Surrogate-model predictions

surrogate HSE06 gives the first-neighbour pair formed by a single Ga atom replacing As and Sc at a site normally held by Ga in zinc-blende GaAs in F-43m an equilibrium binding energy at mid-gap of 0.18 eV.